Properties predicted by machine learning for materials that may not exist (not calculations):

Task: estimate the ML-r2SCAN+rVV10 result for AgCrSe4Zr (space group Imma, #74).
Answer: lattice contribution to the thermal conductivity at 300 K (directional average, single isotope per element, r2SCAN + BTE) 1.9 W m-1 K-1

Q: What does ML-r²SCAN give for K3Ca2CdI9 (space group P-3m1) (at 300 K)?
A: The k_L (no isotope scattering) is 0.3 W m-1 K-1.

Task: estimate the ML-r2SCAN+U result for MnFe(PO4)2 (space group Pmn21) (at 300 K).
Answer: k_L (no isotope scattering) 5 W m-1 K-1

Task: estimate the ML-r²SCAN result for Li3NbO2Se2 (space group I-43m, #217).
Answer: lattice contribution to the thermal conductivity at 300 K (directional average, single isotope per element, r2SCAN + BTE) 3 W m-1 K-1

Task: estimate the ML-r²SCAN result for AlGa7O28Si8 (space group P1, #1) (at 300 K).
Answer: k_L (no isotope scattering) 10 W m-1 K-1

Q: What does ML-r2SCAN+rVV10 give for Rb3MgH5 (space group I4/mcm)?
A: The lattice contribution to the thermal conductivity at 300 K (directional average, single isotope per element, r2SCAN + BTE) is 1.3 W m-1 K-1.

Task: estimate the ML-r²SCAN result for Y2ZnCu2SiS7 (space group P-1) (at 300 K).
Answer: k_L (no isotope scattering) 1.4 W m-1 K-1

Q: What does ML-r²SCAN give for Ca4CdF4Hg3P4 (space group P4/nmm, #129) (at 300 K)?
A: The k_L (no isotope scattering) is 1.6 W m-1 K-1.

Q: What does ML-r²SCAN give for Ca2OTe (space group P4/nmm, #129) (at 300 K)?
A: The k_L (no isotope scattering) is 5 W m-1 K-1.

Task: estimate the ML-r²SCAN result for Y2GeO5 (space group Pnma) (at 300 K).
Answer: k_L (no isotope scattering) 9 W m-1 K-1

Q: What does ML-r²SCAN give for RbScO2 (space group R-3m) (at 300 K)?
A: The k_L (no isotope scattering) is 8 W m-1 K-1.

Q: What does ML-r2SCAN+U give for HMn2O4 (space group Pm, #6) (at 300 K)?
A: The k_L (no isotope scattering) is 22 W m-1 K-1.

Task: estimate the ML-r²SCAN result for CuLu2O14Se2Te2 (space group P-1, #2) (at 300 K).
Answer: k_L (no isotope scattering) 2.2 W m-1 K-1

Q: What does ML-r²SCAN give for SmTiO3Cl (space group C2/m)?
A: The lattice contribution to the thermal conductivity at 300 K (directional average, single isotope per element, r2SCAN + BTE) is 2.9 W m-1 K-1.

Task: estimate the ML-r2SCAN+U result for Ba4Mn3O12Zr (space group R-3m, #166) (at 300 K).
Answer: k_L (no isotope scattering) 5 W m-1 K-1

Q: What does ML-r2SCAN+rVV10 give for BaCaZnP2 (space group Cmc21) (at 300 K)?
A: The k_L (no isotope scattering) is 2.6 W m-1 K-1.

Q: What does ML-r²SCAN give for Al2O13Si2Ti3 (space group P312, #149) (temperature: 300)?
A: The lattice contribution to the thermal conductivity at 300 K (directional average, single isotope per element, r2SCAN + BTE) is 10 W m-1 K-1.

Task: estimate the ML-r²SCAN result for Ca2HfHg6O16Zr3 (space group R3, #146).
Answer: lattice contribution to the thermal conductivity at 300 K (directional average, single isotope per element, r2SCAN + BTE) 1.9 W m-1 K-1

Q: What does ML-r2SCAN+rVV10 give for BaIn2Te4 (space group Cccm, #66)?
A: The lattice contribution to the thermal conductivity at 300 K (directional average, single isotope per element, r2SCAN + BTE) is 1.5 W m-1 K-1.

Q: What does ML-r²SCAN give for Bi4ClK8O13Tl (space group Cm, #8) (at 300 K)?
A: The k_L (no isotope scattering) is 1.0 W m-1 K-1.

Task: estimate the ML-r2SCAN+rVV10 result for BaZnP14 (space group Cm).
Answer: lattice contribution to the thermal conductivity at 300 K (directional average, single isotope per element, r2SCAN + BTE) 2.7 W m-1 K-1

Task: estimate the ML-r2SCAN+rVV10 result for S4Sc2Ti (space group C2/m, #12) (at 300 K).
Answer: k_L (no isotope scattering) 7 W m-1 K-1

Task: estimate the ML-r2SCAN+U result for InMoO6Si (space group P4_2nm, #102) (at 300 K).
Answer: k_L (no isotope scattering) 13 W m-1 K-1

Task: estimate the ML-r²SCAN result for CdGeKTe4Tl (space group C2/c, #15) (temperature: 300).
Answer: lattice contribution to the thermal conductivity at 300 K (directional average, single isotope per element, r2SCAN + BTE) 0.24 W m-1 K-1

Task: estimate the ML-r²SCAN result for Gd4GaSbS9 (space group P-1) (at 300 K).
Answer: k_L (no isotope scattering) 1.1 W m-1 K-1

Task: estimate the ML-r2SCAN+U result for AsKO8P2 (space group P-3, #147) (at 300 K).
Answer: k_L (no isotope scattering) 2.9 W m-1 K-1

Task: estimate the ML-r²SCAN result for Ga4O8Zr (space group C2/m, #12).
Answer: lattice contribution to the thermal conductivity at 300 K (directional average, single isotope per element, r2SCAN + BTE) 11 W m-1 K-1

Task: estimate the ML-r2SCAN+rVV10 result for orthorhombic Ge2Sr (temperature: 300).
Answer: lattice contribution to the thermal conductivity at 300 K (directional average, single isotope per element, r2SCAN + BTE) 1.2 W m-1 K-1

Task: estimate the ML-r²SCAN result for CoGeLiO4 (space group P2_1/m, #11) (temperature: 300).
Answer: lattice contribution to the thermal conductivity at 300 K (directional average, single isotope per element, r2SCAN + BTE) 22 W m-1 K-1

Task: estimate the ML-r²SCAN result for Cl3Gd5O10W2 (space group C2/m, #12) (at 300 K).
Answer: k_L (no isotope scattering) 4 W m-1 K-1

Q: What does ML-r2SCAN+rVV10 give for Mg5Sn2As6 (space group Pbam)?
A: The lattice contribution to the thermal conductivity at 300 K (directional average, single isotope per element, r2SCAN + BTE) is 1.3 W m-1 K-1.

Q: What does ML-r²SCAN give for Rb2Mg2W3O12 (space group P213) (at 300 K)?
A: The k_L (no isotope scattering) is 0.8 W m-1 K-1.